In0.1875Al0.125Ga0.6875P/Ga0.0625In0.9375P (substrate: GaP(001)); ML-HSE06 + SOC (remark: this method failed a lab check); conduction band discontinuity ΔE_c (positive if higher in In0.9375Ga0.0625P) -0.40 eV
ZrTe2 contact to BiOBr monolayer; ML-r2SCAN+rVV10; W_ad (unrelaxed) 0.21 J m-2
C14H20Co3N22O10 (P-1); ML-r2SCAN+rVV10; m_h* 17.5 m0
ScPdS2 (Pmna), (100) surface; ML-DFT-r2SCAN; γ_surf 0.64 J m-2